Properties predicted by machine learning for materials that may not exist:

Calculations on KLiYScI8 in C2/m with ML-DFT-HSE06 yield a predicted energy gap of 3.24 eV. Calculations on CaCd4F10 in #139 with ML-DFT-HSE06 yield a predicted energy gap of 5.70 eV. Calculations on La2Eu7At7H7O10 in Pnma with ML-DFT-HSE06 yield a predicted energy gap of 1.96 eV. Calculations on Mg2PbTa2O9 in #15 with ML-DFT-HSE06 yield a predicted energy gap of 3.64 eV.